Estimates from a network trained on simulations for known or invented materials (not simulated directly):

crystal & theory & remark & electron barrier height [eV] \\
\hline
film of V$_{3}$Ge(111) on cubic CsPbBr$_{3}$(100) & ML-r2SCAN+rVV10 with HSE06 band edges & this method failed a lab check & 0.6 \\
film of NiSi$_{2}$(111) on Ba$_{2}$ZnBi$_{2}$(110) & ML-r2SCAN+rVV10 with HSE06 band edges & this method failed a lab check & 0.3 \\